Estimates from a network trained on simulations for materials that may not exist (not calculations):

When the In0.375Ga0.625As0.5Sb0.5/InAs1−xSbx (x = 0.1875) heterojunction on a (001) GaSb substrate is calculated with ML-HSE06 + spin-orbit coupling (remark: this method failed a lab check), the VBO (first layer − the second layer) is 0.2 eV. When the InxAl1−xP (x = 0.5625)/InAs1−xPx (x = 0.8125) heterojunction on a (001) InP substrate is calculated with ML-HSE06 + spin-orbit coupling (remark: this method failed a lab check), the VBO (first layer − the second layer) is -0.2 eV. When the ZnxMg1−xS (x = 0.5625)/GaP heterojunction on a (001) Zn0.5625Mg0.4375S substrate is calculated with ML-HSE06 + spin-orbit coupling (remark: this method failed a lab check), the VBO (first layer − the second layer) is -1.6 eV. When the In0.25Al0.75Sb0.1875P0.8125/In0.375Ga0.625As0.4375P0.5625 heterojunction on a (001) GaAs substrate is calculated with ML-HSE06 + spin-orbit coupling (remark: this method failed a lab check), the VBO (first layer − the second layer) is -0.2 eV. We ran ML-HSE06 + spin-orbit coupling on the In0.25Ga0.75As0.125P0.875/InxAl1−xAs (x = 0.0625) heterojunction on a (001) AlAs0.625P0.375 substrate (remark: this method failed a lab check) and found that its VBO (first layer − the second layer) is 0.0 eV. We ran ML-HSE06 + spin-orbit coupling on In0.1875Al0.5Ga0.3125P/In0.8125Al0.1875As on Ge(110) (remark: this method failed a lab check) and found that its VBO (first layer − the second layer) is -0.9 eV. When the MgS1−xTex (x = 0.25)/In0.6875Al0.3125As0.6875Sb0.3125 heterojunction on a (001) ZnTe substrate is calculated with ML-HSE06 + spin-orbit coupling (remark: this method failed a lab check), the VBO (first layer − the second layer) is -1.4 eV. We ran ML-HSE06 + spin-orbit coupling on InP/Al0.125Ga0.875As0.3125Sb0.6875 on GaSb(001) (remark: this method failed a lab check) and found that its VBO (first layer − the second layer) is -0.7 eV.